# Output of a DFT surrogate for materials that may not exist

| Crystal | Space group | Case | Functional | Remark | Result |
|---|---|---|---|---|---|
| amorphous Cu74Si26 oxynitride with 50% N | - | - | ML-r2SCAN+rVV10 | a learned potential made the glass | elastic modulus 96 GPa |
| Mg2CuAu5 intermetallic | Pbam, #55 | (100) slab | ML-DFT (r2SCAN) | - | E_ads(H) from r2SCAN -0.03 eV |
| trigonal CaMg2N2(0001) with a cubic NiAl(111) overlayer | - | - | ML-r2SCAN+rVV10 with HSE06 band edges | this method failed a lab check | ΦBn 1.79 eV |
| orthorhombic SiS2(100) with an orthorhombic K2Se3(110) overlayer | - | - | ML-r2SCAN+rVV10 with HSE06 band edges | - | band offset VBM(film) − VBM(substrate) 2.10 eV |
| Fe5Si3O12 | Cc, #9 | - | ML-r2SCAN+U and HSE06 | - | static εr 12.1 |
| Sr2AlSbAs | P21/m, #11 | - | ML-r2SCAN+rVV10 | - | formation energy -0.96 eV/atom |
| strontium zinc iodide Sr2ZnI6 | Pc, #7 | - | ML-DD-RSH-CAM with spin-orbit coupling | - | predicted band-gap energy 5.06 eV |
| Ta3N5(110)/NiAl(110) interface | - | - | ML-r2SCAN+rVV10 with HSE06 band edges | - | ΦBn 0.38 eV |
| holmium manganese rhodium oxide Ho7MnRh7O23 | R-3m, #166 | - | ML-DFT (r2SCAN) | - | bulk modulus B0 208 GPa |
| Li3Ga3Ni5F22 | Cmc21 | - | ML-r2SCAN+U | - | electron effective mass m* 10.8 m0 |
| Sr11Ni3Ba4 intermetallic | Fm-3m, #225 | one barium and one nickel atom with their lattice sites swapped, charge: 0 | ML-DFT (r2SCAN) | - | formation energy of a close antisite pair 1.96 eV |
| Sc2Bi2Te6PdSe2 | P213, #198 | Bi_i | ML-hybrid DFT (HSE06) | further charges may be stable | (1+/0) donor level above the valence band 0.76 eV |
| Sn in contact with β-Ga2O3(100) | - | - | ML-r2SCAN with HSE06 band edges | this method failed a lab check | ΦBn 0.61 eV |
| B18H18N4NiO6 | P-1, #2 | - | ML-r2SCAN+rVV10 | - | electron effective mass m* 17.0 m0 |
| Mg2Al7Te2As7 | Pmm2 | (136) surface, from the bulk band edges | ML-hybrid DFT (HSE06) | - | ionization energy 5.66 eV |
| Al2InGaAu7 intermetallic | C2/m, #12 | - | ML-r2SCAN+rVV10 | - | bulk modulus B0 114 GPa |